{"compound": "KYVF7", "space_group": "P-1, No. 2", "method": "ML-r2SCAN+U", "bulk modulus [GPa]": 43}
{"compound": "TlSb(PO4)2", "space_group": "P-3, No. 147", "method": "ML-r2SCAN+rVV10", "bulk modulus [GPa]": 40}
{"compound": "Ti2Tl4BiCl3O15", "space_group": "P1, No. 1", "method": "ML-r2SCAN meta-GGA", "bulk modulus [GPa]": 33}
{"compound": "Y3NiAl5", "space_group": "P-62m, No. 189", "method": "ML-r2SCAN meta-GGA", "bulk modulus [GPa]": 86}
{"compound": "Li18Mg2Zn3Au4", "space_group": "P-3m1, No. 164", "method": "ML-r2SCAN meta-GGA", "bulk modulus [GPa]": 32}
{"compound": "KNaRbBaInTe3", "space_group": "P3m1", "method": "ML-r2SCAN meta-GGA", "bulk modulus [GPa]": 17}
{"compound": "K2Ru2C12O12·2H2O", "space_group": "P2_1/c, No. 14", "method": "ML-r2SCAN meta-GGA", "bulk modulus [GPa]": 26}
{"compound": "Y2AgCuO4", "space_group": "P2/c, No. 13", "method": "ML-r2SCAN meta-GGA", "bulk modulus [GPa]": 115}
{"compound": "Mg21Ta10N30", "space_group": "Cm, No. 8", "method": "ML-r2SCAN meta-GGA", "bulk modulus [GPa]": 180}
{"compound": "Ti2In", "space_group": "Pnma, No. 62", "method": "ML-r2SCAN meta-GGA", "bulk modulus [GPa]": 103}
{"compound": "EuV2InS5", "space_group": "Imm2, No. 44", "method": "ML-r2SCAN+rVV10", "bulk modulus [GPa]": 65}
{"compound": "Na3SnTe3", "space_group": "C2/c, No. 15", "method": "ML-r2SCAN+rVV10", "bulk modulus [GPa]": 19}